Estimates for ideal, clean interfaces

CsCl-type YbIn(111) grown on antifluorite Mg2Si(111) | ML-predicted r2SCAN+rVV10 (remark: this method failed a lab check: work of separation) | separation work 1.3 J m⁻²
orthorhombic PtGe2(110) grown on bcc V(100) | ML-predicted r2SCAN+rVV10 | separation work 3.6 J m⁻²
LiGaO2(100) covered by Mg(0001) | ML-predicted r2SCAN+rVV10 (remark: this method failed a lab check: a work of adhesion's change between two substrates) | ideal work of separation (W_sep) 1.6 J m⁻²
tetragonal Zr5Te4(110) grown on hexagonal Ti(10-10) | ML-predicted r2SCAN+rVV10 | separation work 2.2 J m⁻²
orthorhombic TiSi(001) grown on hexagonal ZnO(0001)A | ML-predicted r2SCAN+rVV10 (remark: this method failed a lab check: work of separation) | separation work 2.4 J m⁻²
orthorhombic ZrPtGe(001) grown on orthorhombic Sr2Ge(010) | ML-predicted r2SCAN+rVV10 (remark: this method failed a lab check: work of separation) | separation work 2.2 J m⁻²
tetragonal BaS3(101) grown on TiSi2-type RuAl2(001) | ML-predicted r2SCAN+rVV10 | separation work 1.2 J m⁻²
P-3m1 HfTe2(0001) on P63mc CdS(0001)A | ML-predicted r2SCAN+rVV10 (remark: this method failed a lab check: work of separation) | separation work 0.3 J m⁻²
P-31m Ta2N(0001) on P63/mmc Re(10-10) | ML-predicted r2SCAN+rVV10 | separation work 6.5 J m⁻²
Ir(001) on HfO2(111) (baddeleyite structure) | ML-predicted r2SCAN+rVV10 (remark: this method failed a lab check: a work of adhesion's change between two substrates) | ideal work of separation (W_sep) 1.5 J m⁻²
cubic SnF3(100) grown on orthorhombic CaCl2(100) | ML-predicted r2SCAN+rVV10 | separation work 0.4 J m⁻²
Pm-3m YB6(111) on I4/mmm MoSi2(110) | ML-predicted r2SCAN+rVV10 | separation work 2.4 J m⁻²
P63/mmc Ti2AlC(0001) on P6222 TaGe2(10-11) | ML-predicted r2SCAN+rVV10 | separation work 4 J m⁻²
cubic CoSi2(111) grown on L12 ThRh3(111) | ML-predicted r2SCAN+rVV10 | separation work 3.7 J m⁻²
orthorhombic P(010) grown on cubic GaN(100) | ML-predicted r2SCAN+rVV10 | separation work 2 J m⁻²
Pnnm FeP2(010) on I-42d AgAlS2(101) | ML-predicted r2SCAN+rVV10 | separation work 1 J m⁻²